Output of a DFT surrogate (not first-principles results):

When monoclinic Be₂Cu₂MgTe₅ in Cm, #8 is calculated with ML-r2SCAN+rVV10, the bulk modulus is 54 GPa.
We ran ML-r²SCAN on Hf4Nb6Al3Sb3 in P-62m and found that its bulk modulus is 143 GPa.